Formula; Space group; Case; Functional; Remark; Result
monoclinic MgBe2Te3; Cc, No. 9; -; ML-DFT (r2SCAN); -; electronic permittivity by r2SCAN 6.29
Mo; Im-3m; dilute Sb solute; ML-DFT (r2SCAN); -; heat of solution from its element 0.73 eV
monoclinic Sr2HgO2I2; C2/m, No. 12; -; ML-HSEsol; without LO-TO splitting; highest zone-center phonon frequency 620 cm⁻¹
NbH2/AlAs(110) interface; -; -; ML-DFT (r2SCAN); -; interface energy 1.18 J/m²